## Bi(0001)/ML HfSe2 contact
ML-r2SCAN+rVV10 results
rigid work of separation: 0.29 J/m2

## Ge0.71875Si0.28125–Ge0.5Si0.5 heterointerface on a (110) Ge substrate
ML-HSE06+SOC results
remark: this method failed a lab check
CBO (Si0.5Ge0.5 − Si0.28125Ge0.71875): -0.12 eV

## Fm-3m AgBr(100) on F-43m AlP(100)
ML-r2SCAN+rVV10 with HSE06 band edges results
VBO (AgBr − AlP): -0.49 eV

## triclinic ordered MgGa0.8Al0.2 (P-1)
ML-DFT-r2SCAN results
shear modulus G: 22.9 GPa

## hexagonal Fe (P63/mmc), dilute limit of Au doping
ML-DFT-r2SCAN results
solution enthalpy referenced to the pure solute element: 0.85 eV

## CaZrO3(001) (orthorhombic perovskite type) covered by Ag(001)
ML-r2SCAN+rVV10 with HSE06 band edges results
Schottky barrier to the conduction band: 2.01 eV

## rhombohedral calcium niobium oxide Ca6NbO12 (R-3), Nb–Ca antisite pair, charge: 0
ML-DFT-r2SCAN results
close anti-site pair energy: 1.42 eV

## amorphous 97SiO2·3BaO
ML-r2SCAN+rVV10 results
remark: a learned potential made the glass
density: 2.33 g cm⁻³

## monoclinic Ca3Cl19H3Sn3Sr2 (Pm)
ML-DFT-r2SCAN results
bulk modulus K: 15.0 GPa

## Y6Sr7In16 (Fm-3m)
ML-DFT-PBEsol results
shear modulus G: 25.3 GPa

## monoclinic intermetallic Ba3TlCu (C2/m)
ML-DFT-r2SCAN results
shear modulus G: 7.8 GPa

## KReO2F4 (P-421m)
ML-r2SCAN+rVV10 results
shear modulus G: 11.1 GPa

## orthorhombic intermetallic Ca3Sn2Co (Cmmm)
ML-DFT-r2SCAN results
ΔEf: -0.45 eV per atom

## Bi2Se2Te (Pnma), Te vacancy, in the growth that favours it most
ML-r2SCAN+rVV10 with HSE06 band edges results
remark: further charges may be stable
formation energy for EF in the middle of the band gap: 0.69 eV

## P2O3 (Cc)
ML-evGW0 results
estimated energy band gap: 5.91 eV

## β-Ca, dilute limit of W doping
ML-DFT-r2SCAN results
solution enthalpy referenced to the pure solute element: 2.30 eV

## monoclinic platinum gold oxide Pt4AuO (C2/c)
ML-DFT-r2SCAN results
plasma energy ħω_p: 3.65 eV

## hexagonal gallium oxide GaO (P63/mmc), vacant Ga site
ML-r2SCAN+rVV10 with HSE06 band edges results
remark: further charges may be stable
trap level Et − Ev (0/-): 0.61 eV

## a-Y0.6Al0.4O1.09P0.27 in contact with 4H-SiC
ML-r2SCAN with hybrid band edges results
remark: a learned potential made the glass; this method failed a lab check
ΔEc (Y0.6Al0.4O1.09P0.27 relative to 4H-SiC): 0.41 eV

## monoclinic CaCu4GeO6Pd (P21)
ML-DFT-HSE06 results
ε∞: 5.01

## triclinic Cd8Na8S4Se7Te (P-1)
ML-DFT-HSE06 results
estimated energy band gap: 2.01 eV

## In0.25Ga0.75As/MgSe on GaAs(001)
ML-HSE06+SOC results
remark: this method failed a lab check
VBO (In0.25Ga0.75As − MgSe): 1.85 eV

## orthorhombic cerium cobalt germanide CeCoGe2 (Cmcm)
ML-DFT-r2SCAN results
ΔEf: -0.64 eV per atom

## orthorhombic Ba3Cd3InSrZn4 (Pnma)
ML-DFT-r2SCAN results
shear modulus G: 13.9 GPa

## amorphous 68GeO2·22WO3·10HfO2
ML-r2SCAN+rVV10 results
remark: a learned potential made the glass
per-atom formation energy: -2.00 eV per atom

## cubic Be4N4Si (P-43m)
ML-DFT-r2SCAN results
electron effective mass m*: 0.42 m₀

## orthorhombic yttrium molybdenum oxide Y2MoO6 (P212121), substitutional Cu impurity at the O site
ML-DFT-HSE06 results
remark: further charges may be stable
trap level Et − Ev (+/0): 3.26 eV

## monoclinic Ag2Ga2STe3 (C2), substitutional Sb impurity at the Te site
an ML model of the study of a defect (r2SCAN+rVV10, against HSE06's band edges) results
remark: further charges may be stable
defect formation energy E_f (EF at midgap, most favorable chemical potentials): 0.74 eV

## Zr2Nb4In (I4/mmm), (102) surface
ML-r2SCAN+rVV10 results
work function: 3.92 eV

## a-Ga30Ge17As48Te5
ML-DFT-r2SCAN results
remark: a learned potential made the glass
εs: 18.5

## tetragonal cadmium indium tin phosphide CdIn2SnP4 (I-42m)
ML-G0W0 with spin-orbit coupling results
estimated energy band gap: 1.24 eV

## amorphous 85.7SiO2·9.7Ta2O5·4.6B2O3
ML-r2SCAN+rVV10 results
remark: a learned potential made the glass
Young's modulus (Y): 62 GPa